Estimates, from a fitted model

Columns: ML-estimated Debye temperature θ_D [K]; ML-estimated maximum zone-centre phonon frequency [THz]
Ag$_{2}$BaSe$_{4}$Si: 180 12.2
Cr$_{2}$LaSb$_{2}$: 230 7.00
Nb0.97Mo0.03Fe2: 450 10.7
HoS$_{2}$: 310 11.5
Ca19Ge12: 310 7.39
Eu2Hf2O7: 440 22.0
LaPt0.82Si1.18: 250 11.2
GaPd$_{2}$Pr$_{2}$: 200 5.31